Machine-learning estimates, not calculations

## monoclinic HZO [Pc], Al-N pair (Al_Hf–N_i), long-range-ordered alloy
ML-predicted HSE06 results
binding energy (positive if they attract) (Fermi level at the conduction band's bottom): 0.15 eV

## α-alumina [R-3c], Se-O pair (Se_O–O_i)
ML-HSE06 results
binding energy (positive if they attract) (Se_O(0) + O_i(0) → Se_O–O_i(0)): 0.74 eV

## zinc-blende GaSb [F-43m], Nb on Ga's site next to Zn on Ga's site
ML-estimated HSE06 results
binding energy (positive if they attract) (Fermi level at the valence band's top): 0.04 eV

## bixbyite indium oxide [Ia-3], Ga-Sr pair (Ga_In–Sr_In)
surrogate HSE06 results
remark: shallow levels aren't counted
transition level above valence band (0/-1): 0.92 eV

## diamond-cubic silicon, interstitial Ta diffusion, q=-1
ML-r2SCAN results
migration barrier: 2.26 eV

## rhombohedral lanthanum aluminate, interstitial Si diffusion, q=-2
ML-predicted r2SCAN results
migration barrier: 1.25 eV

## rutile SnO2 [P42/mnm], Sb on Sn's site next to interstitial K
estimated HSE06 results
binding energy (positive if they attract) (Sb_Sn(+1) + K_i(+1) → Sb_Sn–K_i(+2)): -0.34 eV

## zinc-blende ZnS [F-43m], Sn on Zn's site next to interstitial N
surrogate HSE06 results
remark: shallow levels aren't counted
transition level above valence band (+1/-1): 2.45 eV

## zinc-blende GaAs [F-43m], Ga on As's site next to K on Ga's site
ML-HSE06 results
binding energy (positive if they attract) (Fermi level at mid-gap): 0.62 eV

## MgO [Fm-3m], Sb on Mg's site next to interstitial Fe
ML-HSE06 results
binding energy (positive if they attract) (between neutral defects): 0.86 eV

## zinc-blende gallium phosphide [F-43m], In-In pair (In_Ga–In_Ga)
ML-predicted HSE06 results
binding energy (positive if they attract) (Fermi level at mid-gap): 0 eV

## zinc-blende aluminum arsenide, diffusion of Al-site Ga via Al vacancies, q=-3
ML-r2SCAN results
migration barrier: 1.95 eV

## monoclinic HfO2 [P21/c], O on Hf's site next to Zr on Hf's site
ML-HSE06 results
binding energy (positive if they attract) (O_Hf(-4) + Zr_Hf(0) → O_Hf–Zr_Hf(-4)): 0.29 eV

## hexagonal boron nitride, Be-F pair (Be_i–F_i)
surrogate HSE06 results
binding energy (positive if they attract) (Fermi level at the conduction band's bottom): 0.76 eV

## monoclinic gallium oxide, Mo-Ti pair (Mo_Ga–Ti_Ga)
ML-HSE06 results
binding energy (positive if they attract) (between neutral defects): 0.05 eV

## Cu2O [Pn-3m], C on O's site next to Ga on O's site
ML-estimated HSE06 results
remark: shallow levels aren't counted
transition level above valence band (+2/+1): 0.27 eV

## monoclinic IGZO [P2/m], vacancy-O pair (Vac_Ga–O_i), long-range-ordered alloy
ML-predicted HSE06 results
remark: shallow levels aren't counted
transition level above valence band (-2/-3): 2.45 eV

## tetragonal zirconia, interstitial Ta diffusion, q=+3
ML-predicted HSE06 results
migration barrier: 2.28 eV

## zinc-blende indium phosphide, Li-Fe pair (Li_In–Fe_i)
estimated HSE06 results
binding energy (positive if they attract) (Li_In(-1) + Fe_i(+1) → Li_In–Fe_i(0)): 1.75 eV

## sinoite (disilicon dinitride oxide), Al-W pair (Al_Si–W_Si)
ML-HSE06 results
binding energy (positive if they attract) (Al_Si(-1) + W_Si(+2) → Al_Si–W_Si(+1)): 1.52 eV

## α-quartz silica, Hf-N pair (Hf_Si–N_i)
ML-estimated HSE06 results
binding energy (positive if they attract) (Hf_Si(0) + N_i(0) → Hf_Si–N_i(0)): 0.42 eV

## wurtzite aluminum nitride [P63mc], Ta-W pair (Ta_Al–W_Al)
ML-HSE06 results
binding energy (positive if they attract) (Fermi level at the valence band's top): -2.61 eV

## 4H-SiC [P63mc], Se on Si's site next to a vacancy of C
ML-predicted HSE06 results
binding energy (positive if they attract) (Se_Si(0) + v_C(0) → Se_Si–v_C(0)): 3.7 eV

## BeO [P63mc], C migration by the interstitial mechanism, wurtzite, charge 0
ML-estimated r2SCAN results
migration barrier: 1.96 eV

## WSe2 [P63/mmc], Au migration by the interstitial mechanism, bulk 2H, charge +1
ML-estimated HSE06 results
migration barrier: 0.86 eV

## argutite (germanium dioxide), C-Cl pair (C_O–Cl_O)
ML-estimated HSE06 results
binding energy (positive if they attract) (C_O(+6) + Cl_O(+1) → C_O–Cl_O(+7)): -1.65 eV

## cubic carbon [Fd-3m], Na-H pair (Na_C–H_i)
ML-HSE06 results
binding energy (positive if they attract) (Na_C(0) + H_i(0) → Na_C–H_i(0)): 4.3 eV

## diamond-cubic Ge [Fd-3m], interstitial H next to interstitial Li
surrogate HSE06 results
binding energy (positive if they attract) (H_i(-1) + Li_i(+1) → H_i–Li_i(0)): 0.92 eV

## rutile titanium dioxide, interstitial Mo diffusion, q=+6
estimated r2SCAN results
migration barrier: 1.31 eV

## sphalerite zinc selenide, Zr-vacancy pair (Zr_Zn–Vac_Zn)
ML-HSE06 results
binding energy (positive if they attract) (between neutral defects): 4.14 eV

## ZrN [Fm-3m], Si migration by the vacancy mechanism, rock-salt, on N's site, paired with a vacancy of N
surrogate r2SCAN results
migration barrier: 4.07 eV

## beta-silicon nitride [P63/m], Sn-Li pair (Sn_Si–Li_i)
ML-HSE06 results
binding energy (positive if they attract) (between neutral defects): 1.04 eV